All values below are estimates from a machine-learned model of what the named method would give, not calculations or measurements. Some random noise has been added.

For reference, the ML-DFT-HSE06 Eb for neutral pair from neutral constituents (positive if bound) for Zr on Si's site next to interstitial Ta in zinc-blende SiGe (F-43m, an ordered alloy) is 1.0 eV.
We report the ML-DFT-HSE06 complex binding energy (positive means attraction) for neutral pair from neutral constituents for a fluorine interstitial defect complexed with substitutional rhenium on the boron site in h-boron nitride as 1.8 eV.
In the ML-DFT-HSE06 description of Ge on W's site next to N on S's site in 2H-WS2 (P63/mmc), the binding energy (positive if they attract) (between neutral defects) is 0.3 eV.
Result for the Nb_i defect bound to a cluster of four Sb substituted next to a vacancy in diamond cubic silicon, ML-DFT-HSE06 level, attachment energy (one extra neutral interstitial joining a neutral cluster, positive if bound): 1.0 eV.
In ML-DFT-HSE06, the binding energy E$_{b}$ for neutral pair from neutral constituents (energy released on pairing) associated with a copper–manganese defect pair (Cu$_\text{Ge}$–Mn$_\text{i}$) in zinc blende Si$_{0.5}$Ge$_{0.5}$ (F$\bar{4}$3m, no. 216, ordered mixed crystal) is about 1.62 eV.
The predicted binding energy Eb (positive if bound) for neutral defects for a pair made of P on the O site and a B interstitial in wurtzite beryllia, using ML-DFT-HSE06, is 6.5 eV.
Based on ML-DFT-HSE06, the interstitial trapping energy for S at an interstitial site attached to the dopant-decorated vacancy Sb2V in Ge (remark: all defects neutral) is estimated at about 2.38 eV.
The interfacial work of separation (both surfaces relaxed, impurity retained by the one that binds it more strongly) that ML-DFT-r2SCAN assigns to the Sn(100)/TiN(001) (rock salt type) interface after the addition of Cl at a dose of 9.0e14 cm^-2 (remark: not checked against measurements) is 0.24 J m-2.
Within the ML-DFT-HSE06 approximation, the E<sub>bind</sub> for neutral pair from neutral constituents (energy released on pairing) for the (Ni<sub>i</sub>–Au<sub>In</sub>) defect complex in indium phosphide takes the value 1.24 eV.
The short answer is that the ML-DFT-HSE06 incremental binding energy (separate cluster and interstitial minus the combined complex, all neutral) for the Fe_i defect trapped by the Be4V cluster in α-germanium is 1.61 eV.
